Estimates, from a fitted model

For each compound: ML-estimated band gap [eV]; ML-estimated modulus of rigidity [GPa]
BaSrSn0.4Si0.6 (Pnma, No. 62): 0.68 15.9
Ga0.4In0.6P: 1.8 40.2
AgCrHfS4: 1.3 27.4
Li0.2Zn0.8Ge1.6Ga0.4N3: 3.2 94
Ca3.39Nd0.61Bi3: 0.29 24.1
Na2Sn2Hg3Se8: 1.8 9.8
La0.5B0.5As: 0.66 44.8
Zn2InPN4: 2.7 86
ErAgTe2: 1.2 21.9
AgBa2Nb3O10 (P4/mmm, No. 123): 3.1 60
Ba6HfGe3Te2Se12: 1.6 16.9
Na6BaSe4: 2.8 16.4
Mg2Si0.5Ge0.5: 0.75 47.4
LaVS2O: 0.72 46.4
CdGe2S5: 2.9 17.1
KBaMnS3F: 1.7 17.8